Estimated by a model fitted to DFT

{"compound": "CuPd(110) on CoSi(001) (FeSi structure)", "method": "ML-r2SCAN+rVV10", "remark": "this method has passed no lab check, and failed one on pairs that react", "ideal work of separation (W_sep) [J m⁻²]": 3.63}
{"compound": "ThGe (100)/tin monoxide (001) interface", "method": "ML-r2SCAN+rVV10", "remark": "this method failed a lab check: work of separation", "separation work [J m⁻²]": 0.67}
{"compound": "platinum diselenide (0001)/thorium monotelluride (110) interface", "method": "ML-r2SCAN+rVV10", "separation work [J m⁻²]": 1.35}
{"compound": "silver zinc tin sulfide (001)/gallium antimonide (100) interface", "method": "ML-r2SCAN+rVV10", "separation work [J m⁻²]": 0.75}
{"compound": "trimolybdenum silicide (100)/potassium hexachloroplatinate (100) interface", "method": "ML-r2SCAN+rVV10", "remark": "this method failed a lab check: work of separation", "separation work [J m⁻²]": 1.66}
{"compound": "NbPd₃ (101)/beryllium aluminate (100) interface", "method": "ML-r2SCAN+rVV10", "remark": "this method failed a lab check: work of separation", "separation work [J m⁻²]": 2.93}
{"compound": "hafnium nitride (100)/Na₂PtO₂ (010) interface", "method": "ML-r2SCAN+rVV10", "remark": "this method failed a lab check: work of separation", "separation work [J m⁻²]": 1.9}
{"compound": "C2/m NbAs2(20-1) on I4/mmm Li2CN2(100)", "method": "ML-r2SCAN+rVV10", "remark": "this method failed a lab check: work of separation", "separation work [J m⁻²]": 0.5}